Neural-network predictions for materials that may not exist (not calculations).

(001) KNd<sub>3</sub>Ga<sub>4</sub>Te<sub>6</sub> surface (C2/m) by ML-r2SCAN+rVV10 -> surface energy 0.4 J/m²